ML-r2SCAN+rVV10 gives In4S3 (Pnnm, No. 58) an estimated volume deformation potential of the band gap aV of 2.0 eV.
ML-r²SCAN predicts that Cs4BeH6 (Cm, No. 8) has an estimated volume deformation potential of the band gap aV of 0.5 eV.
ML-r²SCAN gives MgCr10S16 (P-1, No. 2) an estimated volume deformation potential of the band gap aV of 0.9 eV.
ML-r²SCAN gives Nb2O5 (C2/m, No. 12) an estimated volume deformation potential of the band gap aV of 0.8 eV.